According to ML-r2SCAN+rVV10, a V_Ag^{0} center in Ag2ZnGeTe3S [No. 8] (Ag-rich) has a formation energy of 0.15 eV.
At the ML-r2SCAN level, paired Ni-on-Ti and Ti-on-Ni antisites in TiNi4Zn5 [No. 123] (charge: 0) shows an energy to exchange two nearby atoms of 0.68 eV.
At the ML-r2SCAN+U+rVV10 level, PbBr3 [No. 2] (remark: without LO-TO splitting) shows a highest zone-center phonon frequency of 200 cm-1.
At the ML-r2SCAN with hybrid band edges level, amorphous TaSi on InP (remark: a learned potential made the glass; this method failed a lab check) shows an electron barrier of 1.34 eV.